Learned estimates of DFT results for possibly hypothetical materials.

ML-DFT-r2SCAN predicts that a (31-1) slab of Mn5Bi2 (C2/m) has a workfunction of 3.98 eV. ML-DFT-HSE06 gives Hf at the Sc position in Sc2Se3 (C2/m) (remark: further charges may be stable) a (+1/0) defect level above the top of the valence band of 1.39 eV.